Predictions of a model fitted to DFT for known or invented materials

Within ML-DFT-r2SCAN, the (051) facet of orthorhombic TaIr2 (space group Immm, orthorhombic) is found to have a vacuum work function of 4.91 eV.